Machine-learning estimates, not calculations

surrogate r²SCAN+rVV10 predicts that RuAl(110) [Pm-3m] on SrY2O4(001) [Pnma] (remark: this method failed a lab check: work of separation) has a W_sep of 1.44 J/m^2. surrogate r²SCAN+rVV10 predicts that Ba(110) on MoSi2(101) (molybdenum disilicide structure) (remark: this method has passed no lab check, and failed one on pairs that react) has a W_sep of 2.05 J/m^2. surrogate r²SCAN+rVV10 predicts that P6/mmm MgB2(10-11) on Pm-3m KHgF3(100) (remark: this method failed a lab check: work of separation) has a W_sep of 3.46 J/m^2. surrogate r²SCAN+rVV10 gives In(110) [I4/mmm] on CdTe(100) [F-43m] (remark: this method failed a lab check: work of separation) a W_sep of 0.49 J/m^2. surrogate r²SCAN+rVV10 predicts that CaWO4(001) [I4_1/a] on HfS3(001) [P2_1/m] has a W_sep of 0.26 J/m^2. surrogate r²SCAN+rVV10 gives Zr(0001) on β-gallia-type Ga2O3(100) (remark: this method failed a lab check: a work of adhesion's change between two substrates) a W_sep of 2.15 J/m^2. surrogate r²SCAN+rVV10 predicts that Au(001) on zinc blende-type SiC(110) (remark: this method failed its lab check) has a W_sep of 2.39 J/m^2. surrogate r²SCAN+rVV10 predicts that ErMg(110) [Pm-3m] on Ti2GaN(0001) [P6_3/mmc] has a W_sep of 3.15 J/m^2. surrogate r²SCAN+rVV10 gives Fd-3m TiW(110) [bcc (110)] on Cmcm CaAg(001) a W_sep of 2.22 J/m^2. surrogate r²SCAN+rVV10 gives Pb(111) on LaInO3(100) (orthorhombic perovskite structure) (remark: this method failed a lab check: a work of adhesion's change between two substrates) a W_sep of 0.82 J/m^2. surrogate r²SCAN+rVV10 gives Pt(100) [Fm-3m] on ZrTe(11-20) [P-6m2] a W_sep of 3.55 J/m^2. surrogate r²SCAN+rVV10 predicts that Fm-3m NaCl(100) on F-43m CdSe(100) has a W_sep of 0.26 J/m^2. surrogate r²SCAN+rVV10 gives TiRu(110) [Pm-3m] on SiGe(110) [F-43m] (remark: this method failed a lab check: work of separation) a W_sep of 3.72 J/m^2. surrogate r²SCAN+rVV10 predicts that NbN(10-12) [P-6m2] on Y3Ge5(001) [Fdd2] has a W_sep of 3.25 J/m^2. surrogate r²SCAN+rVV10 gives Pr2O2S(01-11) [P-3m1] on LiC(101) [Immm] a W_sep of 0.93 J/m^2. surrogate r²SCAN+rVV10 predicts that Co(111) [Fm-3m] on Ni2Si(101) [Pnma] has a W_sep of 4.29 J/m^2. surrogate r²SCAN+rVV10 gives PrMg(110) [Pm-3m] on YScO3(001) [Pnma] (remark: this method failed a lab check: work of separation) a W_sep of 1.78 J/m^2. surrogate r²SCAN+rVV10 gives AgMg(110) on TiSi2(010) (C49 structure) (remark: this method has passed no lab check, and failed one on pairs that react) a W_sep of 2.07 J/m^2. surrogate r²SCAN+rVV10 gives Pd3B(010) [Pnma] on Al(111) [Fm-3m] a W_sep of 3.91 J/m^2. surrogate r²SCAN+rVV10 gives PrCd(111) [Pm-3m] on MgO2H2(0001) [P-3m1] (remark: this method failed a lab check: work of separation) a W_sep of 0.92 J/m^2. surrogate r²SCAN+rVV10 gives Nb2B3(010) [Cmcm] on LaBr3(10-10) [P6_3/m] (remark: this method failed a lab check: work of separation) a W_sep of 0.73 J/m^2. surrogate r²SCAN+rVV10 predicts that NbB(111) [Cmcm] on NbAs(103) [I4_1md] has a W_sep of 3.13 J/m^2. surrogate r²SCAN+rVV10 gives BaO2(001) [I4/mmm] on HfZrO4(001) [P-1] [baddeleyite (001)] a W_sep of 1.06 J/m^2. surrogate r²SCAN+rVV10 predicts that TaGe2(10-11) [P6_222] on NiSb2(010) [Pnnm] has a W_sep of 1.82 J/m^2.